Estimates, from a fitted model

Columns: ML-estimated thermal conductivity λ [W/(cm K)]; ML-estimated polycrystalline shear modulus [GPa]
In3Ge2Te6, 0.0067 14.8
Cu2Ru, 0.53 71
TbBiTeI4, 0.00446 9.3
CsCuSe, 0.0132 12.4
Yb3Fe5O12, 0.052 67
GaAs0.1Sb0.9, 0.121 34.5
SrFe3Ag3SnS8, 0.0091 20.8
Na2LiAlAs2, 0.0202 23.3
RbNbS3, 0.0084 14.8
RbCu5Se3, 0.00492 17.4
P21/c AsH6N3O, 0.0233 10.1
LiMgBi0.6N0.4, 0.0374 43.5
Cu12In4O13, 0.0281 28.0
Bi0.98NaSb0.02Te2, 0.0062 16.2
KFe1.55Co0.45As2, 0.0282 25.2
CuC32I8Cl16, 0.0196 4.79